Rough figures, taken from calculations and perturbed at random.

For the segregation energy (from the interior of Si) for Tl in place of Ge or Si at the interface of Si0.75Ge0.25 on Si(110) (1.19×10¹⁴ per cm²) (remark: the alloy is an ordered stand-in), the approximate r2SCAN meta-GGA value is about -0.13 eV.
For the lowest energy found relative to the nearest pair (charge +3, 5.39 Å apart) for the Zr–vacancy complex (Zr_La–V_O) in A-lanthanum oxide, the approximate r2SCAN meta-GGA value is 0.7 eV.
Going by approximate r2SCAN meta-GGA, the migration barrier (along [0 0 1]) for migration of the Cl interstitial in α-quartz germanium dioxide (P3_121, -1 charge state) should be about 0.2 eV.
Approximate r2SCAN meta-GGA predicts the unrelaxed work of separation for a crystalline Mo3Ti/amorphous ZrO2 stack (remark: a learned potential made the glass) to be 2.83 J/m².
If approximate HSE06 + SOC is used for Ge/AlAs0.875P0.125 on GaAs(110), the resulting hole barrier from the first layer into the second is about 1.41 eV.
Approximate HSE06 hybrid DFT | the Ge–S complex (Ge_Si–S_O) in low quartz (silica) | transition level below conduction band (0/-1) | 0.95 eV
With approximate r2SCAN meta-GGA, the migration barrier (along [0 1 0]) for migration of the P interstitial in β-gallium oxide (C2/m, +5 charge state) (remark: In r2SCAN a form with the displaced host atom further from the guest, or the host further rearranged, lies up to 0.2 eV below the lowest compact form) is 2.6 eV.
Property: binding energy (positive if they attract) (Fermi level at the conduction band's bottom); system: the Al–In complex (Al_Zn–In_Zn) in cubic zinc selenide; approximate HSE06 hybrid DFT value: about 0.38 eV.
The approximate r²SCAN+rVV10 with HSE06 band edges result for the electron barrier from the lower sheet into the upper of MoSeS on MoS2 is about -0.30 eV.
System: the F–Si complex (F_O–Si_Ga) in beta-gallium oxide; functional: approximate r2SCAN meta-GGA; lowest energy found relative to the nearest pair (charge +2, 4.29 Å apart): -0.25 eV.
What does approximate r2SCAN meta-GGA give for the lowest energy found relative to the nearest pair (charge +1, 4.01 Å apart) of the In–S complex (In_Ge–S_Ge) in diamond-cubic germanium (Fd-3m)? about 0.62 eV.
